Machine-learning estimates.

When non-crystalline W₀.₇₁Te₀.₁₁In₀.₀₉Si₀.₀₉Ox is calculated with ML-r2SCAN with HSE06's shift (remark: a learned potential made the glass; this method failed a lab check), the predicted Tauc gap is 4.00 eV.

We ran ML-r2SCAN with HSE06's shift on amorphous Nb28Ti28Zr23Si21 oxide (remark: a learned potential made the glass; this method failed a lab check) and found that its predicted Tauc gap is 4.30 eV.